Rough figures, taken from calculations and perturbed at random

* Si-I, gallium substitutional neighboring a selenium substitutional (Ga(Si)–Se(Si)): approximate HSE06 binding energy E_b for Ga(Si)^-1 + Se(Si)^+1 ⇌ (Ga(Si)–Se(Si))^0 (positive if bound) 1.12 eV